Surrogate-model predictions

Formula  Symmetry  Case  Functional  Remark  Result
4H-SiC  P63mc  F on C's site next to Pt on C's site  ML-estimated HSE06  shallow levels aren't counted  +3/+2 level below the conduction band minimum 2.45 eV
hexagonal GaN  -  missing Ga atom beside a Si atom occupying a N site  ML-estimated HSE06  -  binding energy of the complex formed via Si_N(+3) + v_Ga(+1) → Si_N–v_Ga(+4) 7.74 eV
monoclinic ZrO2  -  substitutional Al on the Zr site adjacent to a vacancy on the Zr sublattice  surrogate HSE06  shallow levels aren't counted  thermodynamic charge transition level (0/-1) from the valence band 1.21 eV
MgO  Fm-3m  N atom occupying an O site beside substitutional In on the Mg sublattice  estimated HSE06  shallow levels aren't counted  position of the +2/+1 level above the VBM 0.36 eV
monoclinic HfO2  -  substitutional Li on the Hf site adjacent to Fe at an interstitial site  ML-HSE06  shallow levels aren't counted  energy of the +3/+2 transition above the valence band top 0.69 eV
silicon  -  nearest-neighbor pair of a Fe atom occupying a Si site and Au on the Si site  surrogate HSE06  -  fixed-charge binding energy (q = +1) 1.06 eV
wurtzite ZnO  -  Mn_i-Na_i pair  ML-predicted HSE06  -  defect-pair binding energy for Mn_i(+1) + Na_i(+1) → Mn_i–Na_i(+2) -0.28 eV
rhombohedral LaAlO3  R-3c  Cu on La's site next to interstitial Cr  surrogate HSE06  -  binding energy (positive if they attract) (between neutral defects) 6.28 eV
beta-Si3N4  -  B on Si's site next to P on N's site  surrogate HSE06  shallow levels aren't counted  +3/+2 ionization level above the VBM 0.13 eV
zinc-blende GaP  F-43m  C on Ga's site next to interstitial N  surrogate HSE06  shallow levels aren't counted  +2/+1 thermodynamic level (from VBM) 0.15 eV
Al2O3  -  substitutional P on the O sublattice diffusing with a O vacancy with charge -1, θ-phase  estimated r2SCAN  -  migration energy 4.31 eV
cubic InP  F-43m  1NN complex of F substituting for P with an interstitial C atom  ML-HSE06  shallow levels aren't counted  +2/+1 level, VBM-referenced 0.4 eV